Machine-learning estimates, not calculations

surrogate HSE06 predicts that interstitial Be (Beᵢ) diffusion in GaP (F4̄3m) (zinc-blende, 2+ charge state) has a migration barrier of 0.84 eV.

estimated HSE06 predicts that Cu at an interstitial site complexed with Mn at an interstitial site (Cuᵢ–Mnᵢ) in cubic diamond (C) has a binding energy ((Cuᵢ-Mnᵢ) (q = +1) formed from Cuᵢ (q = 0) + Mnᵢ (q = +1), positive means attraction) of 2.21 eV.

ML-HSE06 gives La replacing Zr complexed with Mo replacing Zr (La_Zr–Mo_Zr) in monoclinic ZrO₂ a binding energy (neutral defects, positive means attraction) of 2.9 eV.

ML-HSE06 predicts that S replacing Sb complexed with S replacing Sb (S_Sb–S_Sb) in zinc-blende GaSb (F4̄3m) has a binding energy (neutral defects, positive means attraction) of 0.57 eV.

estimated HSE06 predicts that As replacing O complexed with Zr replacing Al (As_O–Zr_Al) in alpha-Al₂O₃ (R3̄c) (remark: shallow levels aren't counted) has an acceptor ionization energy (0/-) of 6.73 eV.

ML-HSE06 gives Sc replacing Si complexed with Cl at an interstitial site (Sc_Si–Clᵢ) in 4H-SiC (P6₃mc) a binding energy ((Sc_Si-Clᵢ) (q = +1) formed from Sc_Si (q = 0) + Clᵢ (q = +1), positive means attraction) of 0.97 eV.

ML-HSE06 gives W replacing In complexed with an O monovacancy (W_In–V_O) in bixbyite In₂O₃ a binding energy (neutral defects, positive means attraction) of 0.15 eV.

ML-predicted r2SCAN gives interstitial In (Inᵢ) diffusion in SnO (P4/nmm) (tetragonal, 1+ charge state) a migration barrier of 0.76 eV.

ML-HSE06 predicts that Cu replacing Hf complexed with P replacing Hf (Cu_Hf–P_Hf) in m-HfO₂ has a binding energy ((Cu_Hf-P_Hf) (q = 0) formed from Cu_Hf (q = -1) + P_Hf (q = +1), positive means attraction) of 1.08 eV.

surrogate HSE06 predicts that In replacing Zn complexed with Mn at an interstitial site (In_Zn–Mnᵢ) in B4 ZnO has a binding energy ((In_Zn-Mnᵢ) (q = +3) formed from In_Zn (q = +1) + Mnᵢ (q = +2), positive means attraction) of -1.09 eV.

ML-estimated r2SCAN predicts that V_N-mediated Al_N diffusion in TiN (Fm3̄m) (rock-salt) has a migration barrier of 3.79 eV.

ML-predicted HSE06 predicts that substitutional Te complexed with vanadium at an interstitial site in diamond cubic Si has a binding energy (neutral defects, positive means attraction) of 0.98 eV.

surrogate HSE06 gives Al replacing Zn complexed with Cu replacing Zn (Al_Zn–Cu_Zn) in zinc-blende ZnS (remark: shallow levels aren't counted) a (+/0) CTL above the VBM of 0.47 eV.

surrogate HSE06 gives Sn replacing Ga complexed with F at an interstitial site (Sn_Ga–Fᵢ) in beta-Ga₂O₃ (C2/m) a binding energy ((Sn_Ga-Fᵢ) (q = 0) formed from Sn_Ga (q = +1) + Fᵢ (q = -1), positive means attraction) of 0.63 eV.

ML-r2SCAN predicts that interstitial Zn (Znᵢ) diffusion in TiO₂ (I4₁/amd) (anatase, neutral charge state) has a migration barrier of 0.83 eV.

ML-r2SCAN predicts that Cr migration by the vacancy mechanism in Ge (Fd-3m) (diamond-cubic, on Ge's site, paired with a vacancy of Ge, charge +1) has a migration barrier of 0.98 eV.

surrogate HSE06 gives Be replacing Hf complexed with W replacing Hf (Be_Hf–W_Hf) in zircon-type HfSiO₄ a binding energy ((Be_Hf-W_Hf) (q = 0) formed from Be_Hf (q = -2) + W_Hf (q = +2), positive means attraction) of 1.58 eV.

estimated r2SCAN gives V_O-mediated P_O diffusion in MgO (Fm3̄m) (rock-salt, neutral charge state) a migration barrier of 4.05 eV.

ML-predicted HSE06 gives W replacing B complexed with H at an interstitial site (W_B–Hᵢ) in h-BN (P6₃/mmc) a binding energy ((W_B-Hᵢ) (q = -1) formed from W_B (q = 0) + Hᵢ (q = -1), positive means attraction) of 1.52 eV.

ML-HSE06 gives Mn on La's site next to P on La's site in hexagonal La2O3 (P-3m1) a binding energy ((Mn_La-P_La) (q = +1) formed from Mn_La (q = -1) + P_La (q = +2), positive means attraction) of 0.65 eV.

ML-estimated r2SCAN gives V_C-mediated O_C diffusion in TiC (Fm3̄m) (rock-salt) a migration barrier of 3.7 eV.

surrogate HSE06 predicts that V_Al-mediated P_Al diffusion in AlN (P6₃mc) (wurtzite, 1- charge state) has a migration barrier of 3.49 eV.

ML-estimated HSE06 gives interstitial S (Sᵢ) diffusion in HfZrO₄ (Pc) (ordered ferroelectric, neutral charge state) a migration barrier of 0.99 eV.

estimated HSE06 gives As replacing O complexed with K at an interstitial site (As_O–Kᵢ) in alpha-quartz SiO₂ a binding energy ((As_O-Kᵢ) (q = +1) formed from As_O (q = 0) + Kᵢ (q = +1), positive means attraction) of 0.43 eV.

surrogate r2SCAN predicts that V_Si-mediated I_Si diffusion in NiSi (Pnma) (orthorhombic) has a migration barrier of 1.86 eV.

estimated HSE06 predicts that Na replacing Cu complexed with Li at an interstitial site (Na_Cu–Liᵢ) in cuprite Cu₂O has a binding energy (Fermi energy at the valence band edge, positive means attraction) of 0.14 eV.

ML-predicted HSE06 gives Sn replacing Ga complexed with Ta replacing Ga (Sn_Ga–Ta_Ga) in zinc-blende GaAs (remark: shallow levels aren't counted) a (3+/2+) CTL above the VBM of 0.32 eV.

ML-predicted HSE06 gives Li on W's site next to Re on W's site in 2H-WS2 (P63/mmc) (remark: shallow levels aren't counted) a (-/2-) CTL below the CBM of 0.84 eV.

ML-estimated r2SCAN predicts that interstitial B (Bᵢ) diffusion in InGaAs₂ (P4̄m2) (ordered zinc-blende, 3+ charge state) has a migration barrier of 1.15 eV.

estimated HSE06 predicts that P replacing N complexed with Y replacing Ga (P_N–Y_Ga) in wurtzite GaN (P6₃mc) has a binding energy (neutral defects, positive means attraction) of -0.44 eV.

ML-estimated HSE06 gives interstitial Ag (Agᵢ) diffusion in MoS₂ (P6₃/mmc) (bulk 2H, 2+ charge state) a migration barrier of 0.7 eV.

ML-HSE06 predicts that Cd replacing Si complexed with S replacing N (Cd_Si–S_N) in beta-Si₃N₄ has a binding energy (Fermi energy at mid-gap, positive means attraction) of 1.95 eV.